At the ML-r²SCAN+rVV10 with HSE06 band edges level, a MgSe (100) [Fm-3m]/ScNbO4 (110) [P2/c] heterostructure shows a ΔEv (MgSe relative to ScNbO4) of 3.06 eV.
At the ML-r²SCAN+rVV10 with HSE06 band edges level, an Ag2SeO4 (001) [Fddd]/GaN (110) [F-43m] heterostructure shows a ΔEv (Ag2SeO4 relative to GaN) of -0.36 eV.
At the ML-r²SCAN+rVV10 with HSE06 band edges level, a ZnSiO3 (010) [C2/c]/SnO2 (101) [P42/mnm] heterostructure shows a ΔEv (ZnSiO3 relative to SnO2) of -0.32 eV.
At the ML-r²SCAN+rVV10 with HSE06 band edges level, a PrScO3 (100) [Pnma]/Si (100) [Fd-3m] heterostructure (remark: 4f levels left out) shows a ΔEv (PrScO3 relative to Si) of -3.60 eV.